ML estimates (not calculations).

Q: What does ML-r2SCAN+rVV10 give for bilayer SnPO3F (remark: this method failed a lab check)?
A: The work of separation is 0.31 J/m².